Surrogate-model predictions

[ML-r2SCAN+rVV10] Ir(111)/La2BiO2(103): work of separation W_sep = 2.24 J/m²
[ML-r2SCAN+rVV10] NbP(001)/MgV2O6(001) (remark: this method failed a lab check: work of separation): work of separation W_sep = 2.75 J/m²